Approximate values: calculated results with some random noise added.

Method: approximate r2SCAN meta-GGA; property: 3D migration barrier; structure: Mg migration by the interstitial mechanism in BAs (F-43m, zinc-blende, charge +2); value: about 2.3 eV.
Note that the approximate r2SCAN meta-GGA migration energy (Em) parallel to [0 0 1] for Ge_i diffusion in zircon-type ZrSiO4 (I41/amd, q = 0) is 0.43 eV.
The short answer is that the approximate HSE06 hybrid DFT 2D migration barrier in the (0 0 1) plane for Ge_i diffusion in bulk 2H-MoS2 (P63/mmc, q = +2) (remark: r2SCAN's barrier changed by -0.16 eV from the smaller supercell to the larger, so it may not be converged in the cell's size) is about 1.16 eV.
The entry for vacancy-mediated sulfur diffusion on the oxygen sublattice in monoclinic HfO2 (P21/c, q = 0) records the approximate HSE06 hybrid DFT 2D migration barrier in the (1 0 0) plane as about 3.28 eV.
Based on approximate HSE06 hybrid DFT, the 2D migration barrier in the (0 0 1) plane for Be_i diffusion in rhombohedral YOF (R-3m, q = +2) is estimated at 0.5 eV.
Density functional theory with approximate HSE06 hybrid DFT puts the 3D migration barrier for Cl migration by the vacancy mechanism in HfSiO4 (I41/amd, zircon-type, on O's site, paired with a vacancy of O, charge +3) at 3.3 eV.
The approximate r2SCAN meta-GGA result for the 3D migration barrier of N_i diffusion in corundum Al2O3 (R-3c, q = +3) (remark: r2SCAN's barrier changed by +0.36 eV from the smaller supercell to the larger, so it may not be converged in the cell's size) is 3.01 eV.
Q: What is the approximate r2SCAN meta-GGA 2D migration barrier in the (0 0 1) plane for In_i diffusion in tetragonal SnO (P4/nmm, q = +1)? A: about 0.71 eV.
At the approximate r2SCAN meta-GGA level, the 2D migration barrier in the (0 0 1) plane for Ag_i diffusion in GaN (q = +1) is 0.5 eV.
Property: 2D migration barrier in the (0 0 1) plane; system: Cl_i diffusion in anatase TiO2 (I41/amd, q = -1); approximate r2SCAN meta-GGA value: about 0.64 eV.
Q: What is the approximate HSE06 hybrid DFT 2D migration barrier in the (0 0 1) plane for Sb_i diffusion in rhombohedral YOF (R-3m, q = -1) (remark: In r2SCAN the search met a form with two or more host atoms on other elements' sites, 1.8 eV under the path's top)? A: 2.2 eV.
If approximate HSE06 hybrid DFT is used for Al migration by the vacancy mechanism in SiC (F-43m, 3C, on Si's site, paired with a vacancy of Si, charge -2, unpaired electrons: 3) (remark: The lowest form has the vacancy as far from the guest as the definition allows, so they may repel, and be kept together only by the definition; If the spin changes on the way, to 1 unpaired electrons, the barrier in r2SCAN could be as low as 3.68 eV; If the spin changes on the way, to 1 unpaired electrons, the barrier in HSE06 could be as low as 3.61 eV), the resulting 3D migration barrier is about 3.40 eV.
What does approximate HSE06 hybrid DFT give for the migration energy (Em) parallel to [0 1 0] of Br_i diffusion in β-Ga2O3 (C2/m, q = +1)? 0.34 eV.
At the approximate r2SCAN meta-GGA level, the migration energy (Em) parallel to [0 1 0] for Li migration by the interstitial mechanism in Ga2O3 (C2/m, β-phase, charge +1) is about 0.30 eV.
Checked the approximate HSE06 hybrid DFT 3D migration barrier for S_i diffusion in AlAs (q = -2) and got 1.21 eV.
